Rough figures, taken from calculations and perturbed at random.

In the approximate HSE06 description of a defect pair of a substitutional S impurity and a substitutional S impurity (S_Ge–S_Ge) in diamond-cubic Ge (Fd-3m, No. 227), the binding energy Eb (neutral pair from neutral constituents, positive if bound) is 1.58 eV.
With exchange and correlation described by approximate HSE06, the binding energy Eb (neutral pair from neutral constituents, positive if bound) for a defect pair of a Hf-on-La substitution and a Zr-on-La substitution (Hf_La–Zr_La) in A-La2O3 (remark: a level of Hf_La(0) may be missing; a level of Zr_La(0) may be missing) is 1.0 eV.
With approximate HSE06 with spin–orbit coupling, the E_seg relative to the bulk for the Al-doped a-Ti0.50(Si,Ge)0.50/Si0.5Ge0.5 contact (wide sample 6, dopant on Si site 3 in plane 2, coordination: 2 Ge + 2 Si) is about -0.35 eV.
Estimated binding energy Eb (C_B[+] + N_B[+] -> (C_B–N_B)[2+], positive if bound) for a defect pair of a C-on-B substitution and a N-on-B antisite (C_B–N_B) in hexagonal BN (approximate r2SCAN): -1.65 eV.
The CBO (Ba0.5Ca0.5TiO3 − SrHf0.5Ti0.5O3) that approximate dielectric-dependent hybrid with spin–orbit coupling assigns to SrHf0.5Ti0.5O3/Ba0.5Ca0.5TiO3 on Ba0.5Ca0.5TiO3(001) (remark: this method failed a lab check: barrier for electrons) is -0.79 eV.
Within the approximate r2SCAN approximation, the relative energy of the most stable configuration found at 4.2 Å separation (q = +2, closest pair set to zero) for a defect pair of a F-on-O substitution and a F-on-O substitution (F_O–F_O) in cubic Sc2O3 takes the value 0.08 eV.
Approximate HSE06 puts the binding energy Eb (As_Si[+] + Va_O[0] -> (As_Si–Va_O)[+], positive if bound) for a defect pair of an As-on-Si substitution and a vacant O site (As_Si–Va_O) in alpha-quartz SiO2 (P3_221, No. 154) (remark: the host may rearrange around As_Si–v_O(+1)) at 2.49 eV.
Entry for a defect pair of a N-on-Se substitution and a vacant Zn site (N_Se–Va_Zn) in zincblende ZnSe (F-43m, No. 216) (remark: N_Se–v_Zn can rearrange into a lower defect): approximate r2SCAN E(2−/3−) - E_VBM = 1.65 eV.
Next is GaSb(001) covered by TaS2 (remark: this method failed its lab check), where approximate r²SCAN with HSE06 band edges puts the barrier height ΦBn at about 0.82 eV.
The binding energy Eb (B_Si[−] + Va_O[0] -> (B_Si–Va_O)[−], positive if bound) obtained with approximate r2SCAN for a defect pair of a B-on-Si substitution and a vacant O site (B_Si–Va_O) in sinoite (Si2N2O) is -0.28 eV.
With the approximate r²SCAN (VASP, relaxed) functional, the ΦBn shift for sample 17 of an amorphous Ti0.50(Si,Ge)0.50 contact to Si0.5Ge0.5 with Al inserted in a void within the film (site 1, without neighbours) works out to 0.00 eV.
Within the approximate r2SCAN approximation, the relative energy of the most stable configuration found at 3.69 Å separation (q = +2, closest pair set to zero) for a defect pair of a F-on-O substitution and a F-on-O substitution (F_O–F_O) in θ-Al2O3 (C2/m, No. 12) takes the value about -0.24 eV.
At the approximate HSE06 with spin–orbit coupling level, the VBO (Al0.25Ga0.75As − GaAs) for the Ga0.75Al0.25As–GaAs heterointerface, pseudomorphic on GaAs(001) is -0.39 eV.
